Formula; Symmetry; Theory; Mean electron mass [electron masses]
Y3Bi5O8I8; Cmm2; ML-r²SCAN+rVV10; 0.52